Machine-learning estimates, not calculations

Compound  Method  Remark  Work of separation per unit area [J m⁻²]
hexagonal MoC(11-20) on a tetragonal Ba<sub>2</sub>ZnN<sub>2</sub>(001) substrate  ML-predicted r²SCAN+rVV10  this method failed a lab check: work of separation  1.77
β-W(110) on a monoclinic TaAs<sub>2</sub>(20-1) substrate  ML-predicted r²SCAN+rVV10  -  3.6
fcc Rh(110) on a rutile IrO<sub>2</sub>(101) substrate  ML-predicted r²SCAN+rVV10  -  3.22
monoclinic Nb<sub>6</sub>C<sub>5</sub>(11-1) on an orthorhombic SrSn(010) substrate  ML-predicted r²SCAN+rVV10  -  1.96